Values estimated by a neural network for known or invented materials (not simulated directly).

[ML-r2SCAN with HSE06 band edges] hexagonal BiPS3NLi3 in P63, hexagonal, N on the S site (remark: further charges may be stable): (0/−) charge transition level above the VBM = 0.54 eV